Surrogate-model predictions

formula, method, remark, interfacial work of separation [J/m2]
PdGa(111) on Ti₃Al(0001), ML-predicted r2SCAN+rVV10, -, 3.57
Pnnm RuAs2(101) on P-3m1 HfS2(0001), ML-predicted r2SCAN+rVV10, -, 0.65
CrB(010) on As(0001), ML-predicted r2SCAN+rVV10, -, 2.47
PbTe(110) on ScPdSb(110), ML-predicted r2SCAN+rVV10, -, 1.65
Cmce Ga(100) on Fm-3m Au(111), ML-predicted r2SCAN+rVV10, -, 1.81
R-3m KYS2(10-14) on F-43m TiNiSn(100), ML-predicted r2SCAN+rVV10, -, 1.45
I41md NbP(101) on Pm-3m KHgF3(110), ML-predicted r2SCAN+rVV10, this method failed a lab check: work of separation, 2.46
YPd₃(100) on Co₂MnSi(110), ML-predicted r2SCAN+rVV10, -, 3.6
cubic CdS(110) on BaPbO₃(001), ML-predicted r2SCAN+rVV10, -, 1.13
HoHg(110) on PrB₆(111), ML-predicted r2SCAN+rVV10, -, 2.09
WC(10-10) on Nb₃Pt(110), ML-predicted r2SCAN+rVV10, -, 5.51
Li₂Se(110) on RbO(011), ML-predicted r2SCAN+rVV10, -, 0.25